ML estimates for real and hypothetical materials

formula & symmetry & method & result \\
\hline
Rb2B6H6 & Fm-3m & ML-r2SCAN & mh* 6.7 m_e \\
MnCuGa & Cm & ML-r2SCAN & G-modulus 48.8 GPa \\
(001)-oriented tetragonal Al2 Be1 Rh3 surface & P4/mmm, no. 123 & ML-RPBE & RPBE Ead(CO) -1.50 eV \\
(100)-oriented orthorhombic Fe14 Mo1 Si1 surface & Cmmm, no. 65 & ML-r2SCAN & electron work function 4.74 eV \\